crystal & symmetry & method & result \\
\hline
Mg3Pd2AgAl3 & P-62m & ML-DFT-r2SCAN & reflectance (633 nm) 70.1 % \\
ordered Ba$_{0.5}$Sr$_{0.5}$Sn$_2$ & F-43m & ML-DFT-r2SCAN & interband ε2 (2 eV) 9.7 \\